These calculated values have been blurred a little, so none is exact

approximate HSE06 predicts that substitutional C on the N site immediately neighbouring the Li-on-Al substitution in wurtzite AlN (remark: C_N–Li_Al(+3) can rearrange into a lower defect; C_N–Li_Al can rearrange into a lower defect) has a binding energy (positive if they attract) (C_N(+1) + Li_Al(+1) + h⁺ → C_N–Li_Al(+3)) of 5.58 eV.
approximate HSE06 predicts that a nearest-neighbor pair of W replacing a Hf atom and Al replacing a Zr atom in Hf0.5Zr0.5O2 in hafnia's polar orthorhombic form, with Hf and Zr in alternate (001) planes has a defect-pair binding energy for Al_Zr(-1) + W_Hf(0) → Al_Zr–W_Hf(-1) of 0 eV.
approximate HSE06 predicts that the Al_Zr-Hf_Zr pair in monoclinic ZrO2 (P21/c) (remark: the host may rearrange around Al_Zr–Hf_Zr(+1); the host may rearrange around Al_Zr(+1)) has a reaction energy gain for Al_Zr(+1) + Hf_Zr(0) → Al_Zr–Hf_Zr(+1) of 0.18 eV.
approximate HSE06 gives Mg substituting for Al paired with Mg on the Al site in θ-Al2O3 (C2/m) a binding energy of the pair in charge state 0 of 0.35 eV.
approximate HSE06 gives the nearest-neighbour configuration of the Al_Si substitutional defect and the Li interstitial in α-quartz SiO2 (remark: some electrons of Al_Si–Li_i(-2) may be the host's own; the host may rearrange around Li_i(-1)) a complex binding energy, Al_Si(-1) + Li_i(-1) → Al_Si–Li_i(-2) of -0.31 eV.
approximate HSE06 predicts that the V_Si defect and a vacancy left by a missing Si atom on neighbouring sites in 4H-SiC (remark: v_Si–v_Si(0) can rearrange into a lower defect; v_Si can rearrange into a lower defect) has a binding energy, neutral complex from neutral partners of 0.35 eV.
approximate HSE06 gives interstitial N with an extra N atom between lattice sites as its nearest neighbour in monoclinic HfO2 (remark: N_i can rearrange into a lower defect) a binding energy (positive if they attract) (N_i(-1) + N_i(-1) → N_i–N_i(-2)) of 1.84 eV.
approximate HSE06 predicts that the first-neighbour pair formed by Sb on the Si sublattice and the Zn-on-Si substitution in silicon has an energy lowering upon pairing, Sb_Si(+1) + Zn_Si(-1) → Sb_Si–Zn_Si(0) of 0.89 eV.
approximate HSE06 gives As on N's site next to interstitial Ga in wurtzite GaN a complex binding energy for total charge +3 of 0.54 eV.